# Machine-learning estimates for materials that may not exist

ML-HSE06 + SOC gives InAs0.4375P0.5625/GaAs0.5P0.5 on InAs(110) (remark: this method failed a lab check) a valence band offset (InAs0.4375P0.5625 relative to GaAs0.5P0.5) of -0.3 eV.
ML-r2SCAN with HSE06's shift predicts that a-Al0.53Sc0.29B0.18O1.036N0.309 (remark: a learned potential made the glass; this method failed a lab check) has a predicted optical gap E_opt from Tauc extrapolation of 4.7 eV.
ML-r2SCAN meta-GGA predicts that C11H11NO4 [P21] has an electronic contribution to the dielectric constant from r2SCAN of 2.8.
ML-HSEsol gives SrSn3Te4 (strontium tin telluride) [R3m] (remark: without LO-TO splitting) a maximum zone-center phonon frequency (no LO-TO splitting) of 144 cm⁻¹.
ML-r2SCAN meta-GGA predicts that OTaF6 [P-1] (at 300 K) has a lattice contribution to thermal conductivity in the isotopically pure limit of 1.3 W m⁻¹ K⁻¹.
ML-r2SCAN+rVV10 gives a film of Gd2O3(110) on ScAlN2(110) [wurtzite (10-10)], fit 2 (remark: this method failed a lab check) a work of separation of 2.2 J m-2.
ML-r2SCAN+rVV10 predicts that a film of TiN(100) on SnSe(100) [Pnma], fit 2 (remark: this method failed a lab check) has a work of separation of 0.6 J m-2.
ML-r2SCAN+rVV10 gives a film of ZnSe(110) on Ag3PS4(110) (remark: this method failed a lab check) a work of separation of 0.4 J m-2.
ML-r2SCAN meta-GGA gives intermetallic Sc2HfCo4Al [P4/mmm] a bulk modulus of 128 GPa.
ML-r2SCAN meta-GGA gives Y2GeO5 [P21/c] an electronic contribution to the dielectric constant from r2SCAN of 3.7.
ML-HSE06 + SOC gives MgS/ZnSe0.625Te0.375, coherently strained to (001)-oriented In0.25Ga0.75As (remark: this method failed a lab check) a conduction band offset (ZnSe0.625Te0.375 relative to MgS) of -0.4 eV.
ML-r2SCAN+rVV10 predicts that a-Hf0.43La0.31Al0.26O0.483N0.822 (remark: a learned potential made the glass) has a density ρ of 7.2 g/cm³.
ML-r2SCAN+rVV10 gives a-Si0.76Mg0.24O0.251N1.006 (remark: a learned potential made the glass) a modulus of elasticity in tension of 201 GPa.
ML-r2SCAN meta-GGA predicts that Li3Y2USe6 (lithium yttrium uranium selenide) [C2/m] has an effective mass of electrons of 0.5 m₀.
ML-BEEF-vdW, on RPBE's structures gives the (001) surface of Ni2Ag2Ga [Immm] an E_ads(H) from BEEF-vdW of 0.2 eV.
ML-r2SCAN and r2SCAN+rVV10 gives ScIn2Sb3O12 [P-421m] a static dielectric constant of 13.
ML-r2SCAN+rVV10 predicts that C7H12O10PbRu [P-1] has an effective mass of holes of 15 m₀.
ML-HSE06 + SOC gives Al0.375Ga0.625As/Al0.625Ga0.375As on In0.3125Al0.6875P(001) (remark: this method failed a lab check) a valence band offset (Al0.375Ga0.625As relative to Al0.625Ga0.375As) of 0.1 eV.
an ML model of the study of adsorption in HSE06+D4 (starting from r2SCAN's structures) gives the (111) surface of LaInAl2O6 [P21/m] an E_ads(H) from HSE06+D4 of 0.0 eV.
ML-DD-RSH-CAM gives a Se antisite on the Rh site (Se_Rh) in AlRhSe3 (aluminum rhodium selenide) [Pnma] (remark: further charges may be stable) an E(+1/0) - E_VBM of 0.8 eV.
ML-HSE06 + SOC predicts that In0.5625Al0.4375As0.4375Sb0.5625/ZnS0.25Se0.5625Te0.1875, coherently strained to (001)-oriented In0.625Al0.375As (remark: this method failed a lab check) has a valence band offset (In0.5625Al0.4375As0.4375Sb0.5625 relative to ZnS0.25Se0.5625Te0.1875) of 1.0 eV.
ML-r2SCAN+rVV10 gives amorphous Al36Si34Ta30 oxide (remark: a learned potential made the glass) a density ρ of 4.3 g/cm³.
an ML model of the study of adsorption in HSE06 (starting from r2SCAN's structures) gives a (001) slab of CsNaGdTaO5 [P4/nmm] a ΔE_ads(OH) at the HSE06 level of 2.0 eV.
ML-r2SCAN meta-GGA predicts that the Sb/InGaP2(110) metal-semiconductor junction has an interface energy per unit area of 0.5 J m-2.